junction between SiGe (37.5% Ge) and SiGe (25% Ge), (001) orientation, at the in-plane lattice constant of Si₀.₇₅Ge₀.₂₅
functional: ML-HSE06 + SOC
remark: this method failed a lab check
VBO (Si₀.₆₂₅Ge₀.₃₇₅ relative to Si₀.₇₅Ge₀.₂₅): 0.12 eV

junction between GaAsSb (81.25% Sb) and GaSb, (001) orientation, at the in-plane lattice constant of InP
functional: ML-HSE06 + SOC
remark: this method failed a lab check
VBO (GaAs₀.₁₈₇₅Sb₀.₈₁₂₅ relative to GaSb): -0.15 eV

Cd0.25Zn0.75O/In0.1875Al0.8125N on AlN(0001)
functional: ML-HSE06 + SOC
remark: this method failed a lab check
VBO (Cd₀.₂₅Zn₀.₇₅O relative to In₀.₁₈₇₅Al₀.₈₁₂₅N): 0.57 eV

junction between Ge and In₀.₀₆₂₅Al₀.₉₃₇₅As₀.₈₇₅Sb₀.₁₂₅, (001) orientation, at the in-plane lattice constant of GaAs
functional: ML-HSE06 + SOC
remark: this method failed a lab check
VBO (Ge relative to In₀.₀₆₂₅Al₀.₉₃₇₅As₀.₈₇₅Sb₀.₁₂₅): 0.87 eV